Surrogate-model predictions

CuInSe<sub>2</sub>(101) on top of AlO<sub>2</sub>H(100) by estimated r2SCAN+rVV10 -> work of separation 0.24 J m⁻²
Pm-3m SrTiO3(110) on Fm-3m K2PtCl6(110) by estimated r2SCAN+rVV10 -> work of separation 0.37 J m⁻²
Pt<sub>2</sub>Si(112) on top of ThIr<sub>5</sub>(10-10) by estimated r2SCAN+rVV10 -> work of separation 3.54 J m⁻²
Au<sub>2</sub>O<sub>3</sub>(010) on top of Ga<sub>2</sub>Se<sub>3</sub>(010) by estimated r2SCAN+rVV10 -> work of separation 2.13 J m⁻²
ScGe(111) on top of Mg<sub>3</sub>Sb<sub>2</sub>(01-11) by estimated r2SCAN+rVV10 (remark: this method failed a lab check: work of separation) -> work of separation 0.79 J m⁻²
TiAlN<sub>2</sub>(001) [rock salt (100)] on top of Au(111) by estimated r2SCAN+rVV10 -> work of separation 2.14 J m⁻²
Ti<sub>5</sub>Te<sub>4</sub>(100) on top of Cu(100) by estimated r2SCAN+rVV10 -> work of separation 1.01 J m⁻²
NbRh<sub>3</sub>(110) on top of CoGe<sub>2</sub>(111) by estimated r2SCAN+rVV10 -> work of separation 3.87 J m⁻²